Machine-learning estimates, not calculations

Within ML-estimated r2SCAN+rVV10, CaMg2N2(10-11) [P-3m1]/CaGe2O5(010) [P-1] is found to have a work of separation of 0.75 J/m².
Within ML-estimated r2SCAN+rVV10, Tc(0001) [P6_3/mmc]/Pd4S(110) [P-42_1c] is found to have a work of separation of 4.35 J/m².
Within ML-estimated r2SCAN+rVV10, Fm-3m Ag(110) on F-43m InP(111)A (remark: this method failed a lab check: work of separation) is found to have a work of separation of 1.52 J/m².
Within ML-estimated r2SCAN+rVV10, NbIr(110) [P4/mmm]/SrNbO3(010) [Pnma] is found to have a work of separation of 3.72 J/m².